Output of a DFT surrogate for possibly hypothetical materials:

Calculations on Zr3Ir4Si2 (space group P-62m, No. 189) with ML-r²SCAN yield a shear elastic modulus of 111 GPa.
Calculations on Fe5PPd6Pt (space group P4/mmm) with ML-r²SCAN yield a shear elastic modulus of 61 GPa.